Estimates, from a fitted model

# ML-estimated refractive index; ML-estimated melting point [K]; ML-estimated electronic permittivity
Ta₀.₂Sb₀.₈F₃, 1.6 570 2.57
Cr₃Cu₂K₂O₁₂, 2.0 950 3.90
SrCa4Ta2S10, 2.5 1600 5.8
CaCl₃H₄N, 1.6 610 2.74
Cl₆H₈P₂Sn, 1.7 320 3.09
Ca₃Ge₃O₁₂Tm₂, 1.8 2000 3.28
CsInTiO4, 1.8 1500 3.29
Mg₀.₀₅₆Hf₀.₀₅₆In₀.₄₄₄Ga₀.₄₄₄N, 2.5 1800 5.6
LiNaS₀.₉₅Se₀.₀₅O₄, 1.5 950 2.22
ordered Mg₀.₅Zn₀.₅Se, 2.3 1500 4.96
Ca₂Cl₂GeO₃, 1.7 1400 2.95
CdNa₂O₇P₂, 1.6 1200 2.56
BaIn₂Te₄, 2.8 1200 7.3
GeH₂O₃, 1.7 700 2.80
Na₄.₇K₀.₃Al₃F₁₄ [P4/mnc, No. 128], 1.3 1000 1.74
IKO₂, 1.8 740 3.15
Cs₃I₆Sb, 2.3 770 4.49
AuC₂CsN₂, 1.7 590 2.94
O₃ScTm, 2.1 2400 4.11
La10Ge4Se23, 2.9 1600 7.9
FeO₆TeY, 2.0 1700 4.12
CuCr₀.₉₅Mg₀.₀₅O₂, 2.5 2000 5.9
Nd₃O₁₂Rh₅, 2.7 1900 6.4
In₆PbS₁₀ [P3₂21, No. 154], 2.8 1200 7.4
H2CO3, 1.5 300 2.25
Sr₀.₉₉₅Eu₀.₀₀₅H₀.₀₇F₁.₉₃, 1.4 1600 2.03
Mg₂.₉₆Fe₀.₀₄As₂O₈ [P2₁/c, No. 14], 1.7 1600 2.67
O₈RbW₂Y, 2.0 1600 4.04
Na3RhF6, 1.5 1000 2.06
Fe₁.₀₅Mn₀.₀₁Si₀.₀₃₈₄Ge₀.₉₂₁₆H₆O₆, 1.7 740 2.93
NiO₃Si, 1.8 1800 3.13
DyInO3, 2.0 2300 3.80